Predictions of a model fitted to DFT for known or invented materials (not first-principles results):

With ML-HSE06, we obtain for Am₂MoO₆ in Aea2 a static dielectric constant of 19.0.
Calculations on Be2Ge2AsP3 in C2 with ML-r²SCANh yield a static dielectric constant of 10.6.
Calculations on BiFeO₆Sr₂ in P2₁/c with ML-r²SCAN+U and HSE06 yield a static dielectric constant of 22.5.
Calculations on H₂NSnSr₂Y in P1̄ with ML-r²SCAN and HSE06 yield a static dielectric constant of 17.7.
Calculations on Y3BO6 in Cmc21 with ML-r²SCAN yield a static dielectric constant of 13.1.
With ML-r²SCAN, we obtain for pyrite-type N₂Pt a static dielectric constant of 17.3.
With ML-r²SCAN+U and HSE06, we obtain for Ba₂La₂NiO₁₂W₂ in R3̄ a static dielectric constant of 23.7.
With ML-r²SCAN+U and HSE06, we obtain for LiLuMnO₃ in Cmcm a static dielectric constant of 12.0.